Properties predicted by machine learning for materials that may not exist (not calculations)

We ran ML-r²SCAN on Be2SrO3 (space group #70) and found that its hole mass is 2.19 mₑ.
We ran ML-r²SCAN+rVV10 on IrTe7Se32 (space group #1) and found that its hole mass is 3.3 mₑ.